{"formula": "Pm-3m TmIn3 (110)/R-3m gallium germanium telluride (0001)", "xc": "ML-r²SCAN+rVV10 with HSE06 band edges", "remark": "this method failed a lab check; 4f levels left out", "n-type Schottky barrier height [eV]": 0.2}
{"formula": "dititanium nitride/Ga2AsP (001) metal-semiconductor junction", "xc": "ML-DFT (r2SCAN)", "specific interface energy γi [J/m2]": 0.8}
{"formula": "CdSnVF6(10-12) slab", "sg": "P-31c, #163", "case": "from the bulk band edges", "xc": "ML-hybrid DFT (HSE06)", "valence band maximum below the vacuum level [eV]": 5.0}
{"formula": "Ge/Si0.9375Sn0.0625 on Si0.93Ge0.07(110)", "xc": "ML-HSE06 + spin-orbit coupling", "remark": "this method failed a lab check", "conduction band offset Ec(Si0.9375Sn0.0625) − Ec(Ge) [eV]": -0.2}